Machine-learning estimates, not calculations

[estimated r2SCAN+rVV10] In(110)/Mo₅Ge₃(100): work of separation = 1.78 J/m²
[estimated r2SCAN+rVV10] NbIr(101)/Ca₃SnO(110) (remark: this method failed a lab check: work of separation): work of separation = 1.53 J/m²
[estimated r2SCAN+rVV10] fcc Co(111)/InN(0001)B (remark: this method failed a lab check: work of separation): work of separation = 3.23 J/m²
[estimated r2SCAN+rVV10] AlF₃(0001)/RbNdSe₂(101̄4): work of separation = 0.68 J/m²